Approximate values from a learned model for real and hypothetical materials (not first-principles results).

Task: estimate the ML-r2SCAN+rVV10 result for amorphous Ta70Si17Te13 oxide (remark: a learned potential made the glass).
Answer: formation energy -2.79 eV/atom

Q: What does ML-r2SCAN with HSE06 band edges give for the SiGe (110)/Pd interface (remark: this method failed a lab check)?
A: The electron barrier is 0.77 eV.

Task: estimate the ML-r2SCAN meta-GGA result for a neutral C vacancy defect (Vac_C) in ordered Zr0.25Hf0.75C (#166) (C-rich).
Answer: formation energy 1.13 eV

Q: What does ML-PBEsol with spin–orbit coupling give for PuSi2Y2 (#139)?
A: The resistivity at 300 K is 114 μΩ cm.

Q: What does ML-GW (G₀W₀@r2SCAN) give for CdMg2Sb6Sr3Zn3 (#62)?
A: The predicted band gap is 0.83 eV.

Q: What does ML-r2SCAN+U give for paired Ni-on-F and F-on-Ni antisites in F8Fe2Ni (#5) (charge: 0)?
A: The energy to exchange two nearby atoms is 4.48 eV.

Task: estimate the ML model of a dielectric-dependent hybrid with spin–orbit coupling result for the β-In0.25Ga1.75O3/β-Al1.5Ga0.5O3 heterojunction on β-Al0.75Ga1.25O3(−201) (remark: this method failed a lab check).
Answer: electron barrier from the first layer into the second 1.35 eV

Task: estimate the ML-HSE06 hybrid DFT result for Ag2BaSe4Sn(010) (#23) (from the bulk band edges).
Answer: ionization potential 5.01 eV